Estimated by a model fitted to DFT

At the surrogate HSE06 level, a complex of iron in place of one silicon atom and substitutional gallium on the silicon sublattice in silicon shows a binding energy for Fe_Si(0) + Ga_Si(-1) → Fe_Si–Ga_Si(-1) of 0.14 eV.
At the ML-estimated HSE06 level, N on O's site next to interstitial C in alpha-quartz SiO2 (space group P3221) shows a binding energy of the -3 complex of -1.06 eV.
At the estimated HSE06 level, Mg on B's site next to Nb on B's site in h-BN (space group P63/mmc) shows a binding energy (positive if they attract) (Mg_B(0) + Nb_B(+2) → Mg_B–Nb_B(+2)) of 1.38 eV.
According to ML-HSE06, substitutional As on the W site next to Mg substituting for W in 2H-WS2 (space group P63/mmc) has a neutral complex dissociation energy of 0.49 eV.